Estimates from a network trained on simulations for materials that may not exist (not first-principles results).

At the ML-r2SCAN level, SrCaTi2Hf2O10 [P21] shows an electron effective mass of 1.36 electron masses.
According to ML-r2SCAN, AgSbS2O8 [R-3, rhombohedral] has an electron effective mass of 0.86 electron masses.
According to ML-HSE06 with spin-orbit coupling where it matters, over all directions, ordered Mg0.8Zn0.2O [C2/m, monoclinic] has an electron effective mass of 0.35 electron masses.
According to ML-r2SCAN, LaSc2N3 [P1] has an electron effective mass of 0.47 electron masses.
At the ML-r2SCAN+rVV10 level, Hf3Rb4Cs6Si2H30O30 [C2/m, monoclinic] shows an electron effective mass of 0.52 electron masses.
According to ML-r2SCAN, TcCrBiSrO6 [R3, rhombohedral] has an electron effective mass of 2.11 electron masses.
According to ML-r2SCAN, Mg6Bi2Te3O18 [C2] has an electron effective mass of 0.86 electron masses.
At the ML-r2SCAN level, Pb2AgIO6 [Pmm2, orthorhombic] shows an electron effective mass of 0.83 electron masses.
According to ML-r2SCAN+rVV10, VCs3O2S2 [Imm2, orthorhombic] has an electron effective mass of 3.3 electron masses.
According to ML-r2SCAN+rVV10, Bi2LaCs3S6 [C2/m, monoclinic] has an electron effective mass of 0.55 electron masses.
According to ML-r2SCAN+rVV10, selenium monosulfide [P-6m2, hexagonal] has an electron effective mass of 0.65 electron masses.
According to ML-r2SCAN, Ag10Ca2S8BrCl9F6 [P2_1/c, monoclinic] has an electron effective mass of 2.18 electron masses.
At the ML-r2SCAN level, KTeVO6 [I-4m2, tetragonal] shows an electron effective mass of 1.61 electron masses.
At the ML-r2SCAN level, Al4ScSr2LiO10 [P2_1/c, monoclinic] shows an electron effective mass of 0.50 electron masses.
According to ML-r2SCAN+rVV10, K2CaThS4 [P2/m] has an electron effective mass of 0.79 electron masses.
According to ML-r2SCAN, Rb2VW3O12 [R-3m] has an electron effective mass of 1.58 electron masses.
According to ML-r2SCAN, In6Y2Sb2S15 [P-1, triclinic] has an electron effective mass of 0.76 electron masses.
At the ML-r2SCAN+rVV10 level, Tl2SeI2Br4 [I4/m, tetragonal] shows an electron effective mass of 0.45 electron masses.
According to ML-r2SCAN+U, Li2ZnF4 [Imma] has an electron effective mass of 0.63 electron masses.
According to ML-r2SCAN+rVV10, C12H10CuN6O3 [P-1] has an electron effective mass of 22.9 electron masses.
At the ML-r2SCAN+rVV10 level, ordered WTe0.5Se1.5 [R3m, rhombohedral] shows an electron effective mass of 0.56 electron masses.
At the ML-r2SCAN level, LiCsO [Pnma, orthorhombic] shows an electron effective mass of 0.50 electron masses.
According to ML-r2SCAN, AgGaTaSrK2F13 [P-1, triclinic] has an electron effective mass of 6.0 electron masses.
At the ML-r2SCAN level, Cu2KCl3 [Immm, orthorhombic] shows an electron effective mass of 0.43 electron masses.